CaPaBr6 (#12) / ML-DFT-HSE06 / clamped-ion dielectric permittivity ε(∞): 3.2
LiNiLaF6 (#163) / ML-DFT-HSE06 / clamped-ion dielectric permittivity ε(∞): 2.2
ordered CaIn2As1.5P0.5 (#156) / ML-DFT-HSE06 / clamped-ion dielectric permittivity ε(∞): 11
LaBiFe2O6 (#26) / ML-HSE06, on the structure from r2SCAN / ε_∞ (HSE06): 6.0
Ca5BeMo4O18 (Cmce) / ML-DFT-HSE06 / clamped-ion dielectric permittivity ε(∞): 3.1
Sr7Sn(BO3)6 (#148) / ML-DFT-HSE06 / clamped-ion dielectric permittivity ε(∞): 2.8
W12Te2Se11S11 (Cm) / ML-DFT-r2SCAN / ε_∞ (r2SCAN): 11
La6InTe3N5 (#119) / ML-DFT-r2SCAN / clamped-ion dielectric permittivity ε(∞): 8
NH4BPO4F (#198) / ML-DFT-r2SCAN / clamped-ion dielectric permittivity ε(∞): 2.2
ZnGeSe3 (#122) / ML-r2SCAN+rVV10 and HSE06 / clamped-ion dielectric permittivity ε(∞): 6.9
C2H4Cl2Cu (#2) / ML-DFT-HSE06 / clamped-ion dielectric permittivity ε(∞): 2.9
LaMgNiPSe2 (#148) / ML-DFT-r2SCAN / ε_∞ (r2SCAN): 10